Estimates, from a fitted model

# ML-estimated bulk modulus [GPa]; ML-estimated room-temperature thermal conductivity [W/(m K)]; ML-estimated hardness [gigapascals]
RuV2, 233 49.6 5.6
InOTiZr, 135 13.2 4.23
CrAs2, 121 6.4 7.1
Ga4Sb2O9, 83 3.59 6.2
Rb2SrBe2F8, 38.6 1.30 1.82
KSb3, 15.8 1.22 1.25
Zn2FeH6, 73 2.20 3.34
CaMnH9, 35.7 2.85 2.46
Na8SnO6, 60 3.97 2.32
S4PbZn2, 39.5 1.30 1.85
MoGaB, 223 27.3 8.7
K2IrO3, 58 2.55 4.21
Pd(BiSe2)2, 38.1 1.05 1.13
LaNi7O12, 194 4.74 14.0
PrNiSeO, 88 2.64 4.32
Gd3.43Sc0.57S6, 84 1.22 3.12
Lu(HO)3, 76 3.05 3.96
V0.99W0.01O2, 202 3.32 10.3
Ni2As (P-62m), 165 13.6 3.48
Al3Sb7, 45.5 4.03 2.59
B2CS, 220 106 28.1
NH4As4O6Cl, 25.0 1.42 1.63
Pd2W3N, 346 18.7 10.9
W0.5Zr0.5, 168 34.4 4.17
Pd0.99S0.04Te0.36Bi0.61, 90 10.8 2.40
ZnFeSO (P4/nmm), 85 4.21 3.24
LuSiSe3, 38.8 2.68 2.53
MoBr2, 14.6 1.74 1.16
NaZr3CoN5, 178 6.2 13.8
Pd34S11 (P21/c), 135 6.3 2.24
Nb2SnO7, 148 3.19 8.6
Bi2TeBr (C2/m), 36.1 0.71 0.67